Estimates, from a fitted model

# ML-estimated highest optical phonon frequency [wavenumbers]; ML-estimated thermal conductivity k [W/m·K]; ML-estimated average atomic volume [Å³]
BaNa3GdI2Br6 | 200 0.456 33.6
Cr2S2O | 545 4.81 14.69
AgBi(AsSe3)2 | 254 0.63 25.1
O9Sb2Sr3Zn | 774 2.44 12.94
Rb3ErF6 | 429 1.45 20.5
Sr2NbCoO6 | 830 3.13 12.08
LiYNiWO6 (space group P21) | 848 2.60 10.79
Fe0.01Cr1.99Se3 | 277 2.73 19.59